# Properties predicted by machine learning (not first-principles results)

Task: estimate the ML-r²SCAN result for TaZrSb₃N₂O₁₃ [P-1] (remark: without LO-TO splitting).
Answer: highest phonon wavenumber at q = 0 (without LO–TO splitting) 1467 cm-1

Q: What does ML-r2SCAN+rVV10 give for NbAs(101) deposited on YH₂(111) (remark: this method failed a lab check)?
A: The separation work is 2.14 J/m2.

Task: estimate the ML-r²SCAN result for Al₅Ni₃La₂ [Cmc2₁].
Answer: unscreened plasma frequency 2.66 eV

Task: estimate the ML-r²SCAN result for Ni₁₄CoCr [Amm2].
Answer: modulus of rigidity 96 GPa

Task: estimate the ML-r2SCAN+rVV10 result for Ni(111) on NbB(010) (CrB structure) (remark: this method failed a lab check).
Answer: ideal work of separation (W_sep) 4.66 J/m2

Q: What does ML-r²SCAN give for a film of AuTc on HfO₂, interfacial oxygen 2 nm⁻² (remark: a learned potential made the glass)?
A: The work per unit area to separate the interface without relaxation is 1.87 J/m2.

Task: estimate the ML-r2SCAN+rVV10 result for ZnBa₂SrSe₄ [Cmcm].
Answer: hole effective mass 1.09 m_e

Q: What does ML-r²SCAN give for TlDy₂ [Im-3m]?
A: The formation energy is -0.35 eV atom⁻¹.

Q: What does ML-r²SCAN give for a (2 2 1)-oriented Al₄Rh₂Ca surface [P4/ncc]?
A: The surface energy σ is 1.38 J/m2.

Q: What does ML-r²SCAN give for YGa on AlN(10-10)?
A: The interfacial energy is 1.51 J/m2.

Task: estimate the ML-r2SCAN+rVV10 with HSE06 band edges result for a Se vacancy in stannite ZnAg₂GeSe₄ (remark: further charges may be stable).
Answer: (-/0) charge transition level above the VBM 0.74 eV

Task: estimate the ML-r2SCAN+rVV10 with HSE06 band edges result for a film of Fe₃Al₂Si₄(001) on HgCdTe₂(112) [zincblende (110)] (remark: this method failed a lab check).
Answer: n-type Schottky barrier height -0.30 eV

Task: estimate the ML-r2SCAN with HSE06's shift result for Te₀.₅₆Ga₀.₂₄Si₀.₂ glass (remark: a learned potential made the glass; this method failed a lab check).
Answer: predicted Tauc gap 1.11 eV

Task: estimate the ML-r2SCAN with hybrid band edges result for a Si₀.₈B₀.₂O₂.₁/monolayer MoSe₂ gate stack (remark: a learned potential made the glass; this method failed a lab check).
Answer: electron barrier height 2.81 eV

Q: What does ML-r²SCAN give for Hg3W2O9 [C2/c]?
A: The conduction-band effective mass is 0.92 m_e.

Q: What does ML-r²SCAN give for Si₀.₄₉B₀.₃₉Ba₀.₀₆Al₀.₀₆O₁.₇₁ glass (remark: a learned potential made the glass)?
A: The dielectric constant κ (static) is 4.56.

Q: What does ML-r²SCAN give for Ag₅Ga₂Al₃S₁₀ [R-3c]?
A: The compression modulus is 64 GPa.

Q: What does ML-r2SCAN+rVV10 give for BiLiNaAsSe₄ [P2/m]?
A: The formation energy is -0.71 eV atom⁻¹.

Q: What does ML-r2SCAN+rVV10 give for CuTe₂Cl [P2₁/c]?
A: The conduction-band effective mass is 0.76 m_e.

Q: What does ML-r2SCAN+rVV10 with HSE06 band edges give for a film of KAuO₂(011) on PtS(100)?
A: The valence band offset E_v(KAuO₂) − E_v(PtS) is -1.54 eV.

Q: What does ML-r²SCAN give for Hg in the Cu matrix (T = 750 K)?
A: The Gibbs free energy of grain boundary segregation is -0.52 eV.

Task: estimate the ML-r2SCAN+rVV10 result for BiLuAsCl₃ [Cm].
Answer: predicted energy gap 1.02 eV

Task: estimate the ML-r²SCAN result for Cd₄CaO₅ [I4/m] (at a temperature of 300 K).
Answer: κ_L (isotopically pure) 7.3 W/(m·K)

Task: estimate the ML-r²SCAN result for Pd₃Hg₂Al₅Zr₅ [I4/mmm].
Answer: predicted energy gap 0.00 eV